Rough figures, taken from calculations and perturbed at random

Q: What does approximate HSE06 give for Ca on the Hf site next to a vacancy on the O site in monoclinic HfO2 in P21/c (remark: the host may rearrange around Ca_Hf–v_O(+2); a lower state of Ca_Hf–v_O(+2) may be missing; the host may rearrange around Ca_Hf(0))?
A: The energy released by the reaction Ca_Hf(0) + v_O(+2) → Ca_Hf–v_O(+2) is 0.58 eV.

Task: estimate the approximate HSE06 result for a nearest-neighbor pair of a F_i interstitial and the Si vacancy in silicon.
Answer: binding energy for all-neutral constituents 3.15 eV